Surrogate-model predictions

{"compound": "4H-SiC", "space_group": "P63mc", "system": "P_Si-Se_Si complex", "method": "ML-estimated HSE06", "association energy for P_Si(+1) + Se_Si(+2) → P_Si–Se_Si(+3) [eV]": -0.97}